Machine-learning estimates, not calculations

## Zr(0001)/Al-terminated 211 MAX-type Ti2AlN(0001)
surrogate r2SCAN+rVV10 results
remark: this method has passed no lab check, and failed one on pairs that react
work of interfacial separation per unit area: 3.4 J/m^2

## P63/mmc Cd(10-11) on Fm-3m Li3Sb(111)
surrogate r2SCAN+rVV10 results
remark: this method failed a lab check: work of separation
interface separation energy: 0.8 J/m^2

## P63/mmc Zr(10-11) on P63mc ZnS(10-10)
surrogate r2SCAN+rVV10 results
remark: this method failed a lab check: work of separation
interface separation energy: 2.1 J/m^2

## Fddd TiGe2(010) on I4/mcm Ta2Si(112)
surrogate r2SCAN+rVV10 results
interface separation energy: 3.9 J/m^2

## Pnma SrNbO3(010) on I4/mmm Pt2Si(100)
surrogate r2SCAN+rVV10 results
interface separation energy: 2.4 J/m^2

## Cmcm InI(010) on P63mc AlN(10-10)
surrogate r2SCAN+rVV10 results
interface separation energy: 0.9 J/m^2

## R-3m Bi2Te2Se(0001) on F-43m GaP(110)
surrogate r2SCAN+rVV10 results
interface separation energy: 0.3 J/m^2

## Fm-3m Pt(110) on R-3m YOF(0001)
surrogate r2SCAN+rVV10 results
remark: this method failed a lab check: work of separation
interface separation energy: 0.5 J/m^2